# Machine-learning estimates for materials that may not exist (not first-principles results)

[an ML model of a dielectric-dependent hybrid+SOC] SrTiO3–CaHfO3 heterointerface, strained to PbSn0.5Ti0.5O3 (001) (remark: this method failed a lab check): valence-band offset (first layer minus the second layer) = 0.75 eV
[ML-HSE06+SOC] Si–Ga0.375In0.625As heterointerface, strained to InP (110) (remark: this method failed a lab check): conduction-band offset (second layer minus the first layer) = 0.05 eV